amorphous 57SiO2-39.4SrO-3.6La2O3 (mol%) by ML-r2SCAN (remark: a learned potential made the glass) -> predicted band gap (tail states included) 4.36 eV
amorphous 32.8La2O3-54SiO2-7.3Ta2O5-5.8Al2O3 (mol%) by ML-HSE06 (remark: a learned potential made the glass) -> predicted band gap (tail states included) 5.54 eV
amorphous Ti0.42Si0.4Sr0.18O1.324N0.331 by ML-r2SCAN (remark: a learned potential made the glass) -> predicted band gap (tail states included) 2.42 eV
amorphous Si0.88Mg0.12O1.02N0.574 by ML-HSE06 (remark: a learned potential made the glass) -> predicted band gap (tail states included) 4.51 eV
amorphous Ge19Si18Se63 by ML-HSE06 (remark: a learned potential made the glass) -> predicted band gap excluding tail states 2.48 eV
amorphous Si0.78W0.16Ti0.06O1.652N0.338 by ML-HSE06 (remark: a learned potential made the glass) -> predicted band gap (tail states included) 3.29 eV
amorphous 21.2Al2O3-42.4SiO2-36.4MgO (mol%) by ML-HSE06 (remark: a learned potential made the glass) -> predicted band gap (tail states included) 5.32 eV
amorphous Si22Ga17Se42Te19 by ML-HSE06 (remark: a learned potential made the glass) -> predicted band gap excluding tail states 2.23 eV